The ML-estimated melting point of MgAg₃Br₅ is 742 K.